Values estimated by a neural network for materials that may not exist (not calculations)

At the ML-r2SCAN level, SiO₂/HfO₂ (amorphous, dipole layer: B oxide, cation dose: 10.9×10¹⁴/cm²) (remark: a learned potential made the glass; this method failed a lab check; the HfO2 is largely crystalline) shows a threshold voltage shift ΔVth of -0.140 V. According to ML-r2SCAN, a stack with a mixed oxide of boron (50%) and scandium (50%) between amorphous SiO₂ and amorphous HfO₂ (remark: a learned potential made the glass; this method failed a lab check; the HfO2 is largely crystalline) has a threshold voltage shift ΔVth of -0.173 V. According to ML-r2SCAN, amorphous SiO2/HfO2 with an oxide layer of 75% Nd and 25% Sr (remark: a learned potential made the glass; this method failed a lab check; the HfO2 is largely crystalline) has a threshold voltage shift ΔVth of -0.774 V. According to ML-r2SCAN, amorphous SiO2/HfO2 with an oxide layer of 50% La and 50% W (remark: a learned potential made the glass; this method failed a lab check; the HfO2 is largely crystalline) has a threshold voltage shift ΔVth of -0.418 V.